Surrogate-model predictions for real and hypothetical materials (not calculations)

ML-HSE06 hybrid DFT run on KAgS (Pnma), Ag_i center (remark: further charges may be stable) finished: (+1/0) level relative to the valence band maximum = 2.3 eV
ML-r2SCAN with HSE06 band edges run on ZnCoSi2O6 (C2/c), V_Zn center (remark: further charges may be stable) finished: (+1/0) level relative to the valence band maximum = 0.7 eV